Surrogate-model predictions (not first-principles results)

1. B₂O₆SiSr [Ibam]: ML-DFT (r2SCAN) me* 0.55 m0
2. Cu₁₀O₁₆RhZn₅ [Pna2₁]: ML-DFT (r2SCAN) me* 3.2 m0
3. NaSbTe₂ [R3̄m]: ML-r2SCAN+rVV10 me* 0.182 m0
4. La₃Ni₂O₁₄Sb₃ [R3̄m]: ML-DFT (r2SCAN) me* 0.46 m0
5. O₂₃Ta₈ [P2/c]: ML-r2SCAN+U me* 1.58 m0
6. Nd4H16Cl6N2Ti [Pnnm]: ML-r2SCAN+rVV10 me* 7.2 m0
7. B₂Cs₂Ga₂O₇ [P2₁/c]: ML-DFT (r2SCAN) me* 0.49 m0
8. Fe₆GaO₁₈Ti₅ [P1̄]: ML-r2SCAN+U me* 9.8 m0
9. BeInGaSe4 [R-3]: ML-r2SCAN+rVV10 me* 0.223 m0
10. AgMo₃O₁₆P₃ [P1̄]: ML-r2SCAN+U me* 8.6 m0
11. KLaTa2O7 [P4/mmm]: ML-DFT (r2SCAN) me* 0.52 m0
12. CsRb2Sc3Ni3As4 [Cm]: ML-r2SCAN+rVV10 me* 1.23 m0